Predictions of a model fitted to DFT for materials that may not exist.

TaTi2B2As2Au2 in C2/m
functional: ML-r2SCAN
elastic shear modulus: 64 GPa

Cr2Sr3O8 in P1
functional: ML-r2SCAN+U
elastic shear modulus: 38 GPa

Pd2SbTe3 in P-3m1
functional: ML-r2SCAN
elastic shear modulus: 22 GPa

Sc3Bi3Se2S2O24 in P1
functional: ML-r2SCAN
elastic shear modulus: 30 GPa

Bi4CoMgNa16Se5 in Immm
functional: ML-r2SCAN+rVV10
elastic shear modulus: 14 GPa

Mo2WKTe3 in P2_1/m
functional: ML-r2SCAN
elastic shear modulus: 16 GPa

Th2SbTe in R-3m
functional: ML-r2SCAN
elastic shear modulus: 30 GPa

Rb8AsPbBr9 in P4_122
functional: ML-r2SCAN+rVV10
elastic shear modulus: 7 GPa